These calculated values have been blurred a little, so none is exact

[approximate HSE] alpha-Al2O3 (R-3c), defect pair of substitutional zirconium on the aluminum site and substitutional chlorine on the oxygen site (remark: some electrons of Cl_O–Zr_Al(-3) may be the host's own; the host may rearrange around Cl_O(-1)): complex binding energy (Cl_O[-] + Zr_Al[-] + e⁻ → (Cl_O-Zr_Al)[3-], positive means attraction) = 0.99 eV